Values estimated by a neural network for known or invented materials (not simulated directly):

Calculations on a (001)-oriented surface of Nb-Ga-Sn compound Nb3GaSn (space group Cmmm) with an ML model of the study of adsorption in HSE06+D4 (starting from r²SCAN's structures) yield an adsorption energy ΔE_H calculated with HSE06+D4 of -1.23 eV.

Calculations on a neutral missing hafnium atom (Va_Hf) in hafnium vanadium carbide (Hf2V2C3) (space group C2/m) (Hf-rich regime) with ML-r2SCAN meta-GGA yield an energy of formation of 6.21 eV.

Calculations on monolayer MoSi2N4 on TaC(100) with ML-r²SCAN+rVV10 with HSE06 band edges (remark: this method failed a lab check) yield an n-SBH of 0.01 eV.

With ML-r2SCAN meta-GGA, we obtain for a (11-23)-oriented surface of SiBCP (space group R3m) (from the bulk band edges) an IP of 5.48 eV.

With ML-r²SCAN+rVV10, we obtain for a (210)-oriented surface of cesium tin selenide (Cs4SnSe4) (space group P-43m) a γ_surf of 0.30 J/m^2.

With ML-r²SCAN+rVV10, we obtain for a-YSbTeSe (atomic ratio Y:Sb:Te:Se = 21:11:29:39) (remark: a learned potential made the glass) an elastic modulus of 29.6 GPa.

Calculations on zinc gallium telluride (space group I-4) with ML-r²SCANh yield a static dielectric constant ε_0 of 10.9.

Calculations on a-Mg22.8Si18Ti3.1O38.1N17.9 with ML-r2SCAN meta-GGA (remark: a learned potential made the glass) yield a predicted electronic gap counting tail states of 2.64 eV.